Surrogate-model predictions

According to surrogate r²SCAN+rVV10, cubic PdCu3 (100) deposited on cubic ZrIr3 (100) has a work of separation of 4.2 J/m².

According to surrogate r²SCAN+rVV10, fcc Pb (100) deposited on rock-salt KI (100) (remark: this method failed a lab check: work of separation) has a work of separation of 0.3 J/m².

At the surrogate r²SCAN+rVV10 level, Fddd TiGe2(111) on Pnma Ru2Si(100) shows a work of separation of 3.9 J/m².

According to surrogate r²SCAN+rVV10, Tl(0001) on In2O3(110) (bixbyite structure) (remark: this method failed a lab check: a work of adhesion's change between two substrates) has a work of separation of 1 J/m².

At the surrogate r²SCAN+rVV10 level, R3m NiS(02-21) on C2/c BiVO4(11-1) (remark: this method failed a lab check: work of separation) shows a work of separation of 0.5 J/m².

At the surrogate r²SCAN+rVV10 level, cubic YIr2 (100) deposited on α-Ti3AlC2 (0001) shows a work of separation of 4.6 J/m².

According to surrogate r²SCAN+rVV10, α-Pa (110) deposited on orthorhombic SrSn (111) has a work of separation of 1.8 J/m².

At the surrogate r²SCAN+rVV10 level, C15 YPt2 (100) deposited on cubic Nb3Sn (110) shows a work of separation of 3.9 J/m².

At the surrogate r²SCAN+rVV10 level, cubic YSb (100) deposited on cubic HfC (100) shows a work of separation of 1 J/m².

At the surrogate r²SCAN+rVV10 level, C15 MgCu2 (100) deposited on cubic C (100) (remark: this method failed a lab check: work of separation) shows a work of separation of 3 J/m².

At the surrogate r²SCAN+rVV10 level, bcc W (110) deposited on hexagonal Ti (0001) shows a work of separation of 5.8 J/m².

At the surrogate r²SCAN+rVV10 level, rock-salt LaBi (100) deposited on β-In2S3 (001) (remark: this method failed a lab check: work of separation) shows a work of separation of 0.7 J/m².